Calculated results with some random noise added

| crystal | symmetry | case | theory | result |
|---|---|---|---|---|
| HfZrO4 | Pc | nearest-neighbor pair of a Sr_Hf substitution and La in place of one Zr atom, an ordered alloy | approximate HSE06 | binding energy (positive if they attract) (La_Zr(-1) + Sr_Hf(-2) → La_Zr–Sr_Hf(-3)) -0.11 eV |
| β-Ga2O3 | C2/m | Ca-on-Ga substitution and the Li_Ga substitutional defect side by side | approximate HSE06 | energy released by the reaction Ca_Ga(-1) + Li_Ga(0) → Ca_Ga–Li_Ga(-1) 1.1 eV |